Estimated by a model fitted to DFT

ML-estimated hybrid DFT (HSE06) gives In on Hf's site next to Mn on Hf's site in monoclinic HfO2 (P21/c) a binding energy E_b for In_Hf⁻¹ + Mn_Hf⁻¹ ⇌ (In_Hf-Mn_Hf)⁻² (energy released on pairing) of -0.06 eV.